hexagonal Ac1 Ga1 Si3(30-31) slab (space group P63/mmc, hexagonal) by ML-DFT (PBEsol) → E_surf 0.86 J/m2
Ge(111) contacted by NbCr2 by ML-r²SCAN with HSE06 band edges (remark: this method failed a lab check) → Schottky barrier Φ_n 0.52 eV
amorphous As0.38Al0.34Se0.28 by ML-r²SCAN with HSE06's shift (remark: a learned potential made the glass; this method failed a lab check) → predicted Tauc gap 1.93 eV
V2Cd3CO10 (space group P21212) by ML-DFT (r2SCAN) → Tr(κ_L)/3 of the isotopically pure material at 300 K (BTE, r2SCAN functional) 1.30 W/m-K
InGaAs2(001) contacted by Hf5Sn3 by ML-r²SCAN with HSE06 band edges (remark: this method failed a lab check) → Schottky barrier Φ_n -0.08 eV
orthorhombic H4 Pt3 Rh2 (space group Cmcm, orthorhombic) by ML-hybrid DFT (HSE06) → predicted bandgap 0.00 eV
Ni alloyed with Zr (T = 400 K) by ML-DFT (r2SCAN) → free energy of grain boundary segregation -1.16 eV
amorphous MgZnOx (Mg:Zn = 58:42) by ML-r²SCAN+rVV10 (remark: a learned potential made the glass) → density (d) 4.03 g/cm³